Surrogate-model predictions

* MgTi2O5 (110) on a Sr3SiO (010) substrate: ML-predicted r2SCAN+rVV10 work of separation 1.48 J/m²
* CaAg (001) on a NbP (101) substrate: ML-predicted r2SCAN+rVV10 work of separation 2.3 J/m²
* VB (010) on a monoclinic Ga2O3 (100) substrate: ML-predicted r2SCAN+rVV10 (remark: this method failed a lab check: work of separation) work of separation 2.86 J/m²
* WSi2 (101) on a PdP2O6 (010) substrate: ML-predicted r2SCAN+rVV10 (remark: this method failed a lab check: work of separation) work of separation 1.1 J/m²
* I4/mcm Ta2B(001) on Fm-3m BaO(100): ML-predicted r2SCAN+rVV10 (remark: this method failed a lab check: work of separation) work of separation 1.39 J/m²
* trigonal SiO2 (10-10) on a Ba2PCl (0001) substrate: ML-predicted r2SCAN+rVV10 work of separation 1.5 J/m²
* Ag3Sn (001) on a ZrSi2 (001) substrate: ML-predicted r2SCAN+rVV10 work of separation 1.7 J/m²
* ScAlN2 (110) [wurtzite (10-10)] on a MgTe2 (110) substrate: ML-predicted r2SCAN+rVV10 work of separation 1.26 J/m²
* Pnma Cr3C2(001) on P21/m ZrSe3(001): ML-predicted r2SCAN+rVV10 (remark: this method failed a lab check: work of separation) work of separation 2.08 J/m²
* Im-3m Cs(100) on I4/mmm ZrAl3(001): ML-predicted r2SCAN+rVV10 work of separation 0.64 J/m²
* Zr5Te6 (10-10) on a NbAs (101) substrate: ML-predicted r2SCAN+rVV10 work of separation 1.54 J/m²
* Fm-3m PbS(110) on P42/mnm RuIn3(101): ML-predicted r2SCAN+rVV10 work of separation 1.09 J/m²